# Values estimated by a neural network for materials that may not exist (not calculations)

[ML-r²SCAN+rVV10] tetragonal Cu2WS4(001) on hexagonal MoSe2(0001), lattice match 2: interface dipole = -0.1 eV
[ML-r²SCAN+rVV10] orthorhombic Ca2Ge(100) on rhombohedral RbNdO2(10-14): interface dipole = 1.8 eV
[ML-r²SCAN+rVV10] Cmcm YBO3(100) on Fm-3m MgO(100): interface dipole = 0.2 eV
[ML-r²SCAN+rVV10] tetragonal HgCdTe2(112) [zincblende (110)] on tetragonal Nd2O2Te(101): interface dipole = 1.8 eV
[ML-r²SCAN+rVV10] monoclinic NbSb2(001) on rhombohedral KNdS2(10-14): interface dipole = 1.0 eV
[ML-r²SCAN+rVV10] cubic BaNbO3(110) on monoclinic ScNbO4(010), lattice match 2: interface dipole = -0.5 eV
[ML-r²SCAN+rVV10] F-43m YPtSb(100) on Pnma BaH2(100): interface dipole = 1.0 eV
[ML-r²SCAN+rVV10] cubic CaS(100) on tetragonal Ga2AsP(112) [zincblende (110)]: interface dipole = -1.3 eV
[ML-r²SCAN+rVV10] trigonal Pr2O2Se(0001) on tetragonal BaSe3(101): interface dipole = -0.1 eV
[ML-r²SCAN+rVV10] fergusonite PrNbO4(22-1) on trigonal Se(10-10): interface dipole = 0.2 eV
[ML-r²SCAN+rVV10] fcc Pd(100) on tetragonal CuGaS2(110), lattice match 2: interface dipole = 0.2 eV
[ML-r²SCAN+rVV10] cubic TiRu(110) on 4H SiC(11-20): interface dipole = -0.3 eV
[ML-r²SCAN+rVV10] R-3m Sr2NBr(10-14) on I4/mmm BaO2(110): interface dipole = 1.1 eV
[ML-r²SCAN+rVV10] Ima2 Sr2In2O5(100) on P21/m ZrSe3(001): interface dipole = 0.3 eV
[ML-r²SCAN+rVV10] R-3m KErTe2(10-14) on F-43m GaSb(110): interface dipole = -0.7 eV
[ML-r²SCAN+rVV10] orthorhombic IrSi(101) on orthorhombic BaPbO3(121), lattice match 2: interface dipole = -0.5 eV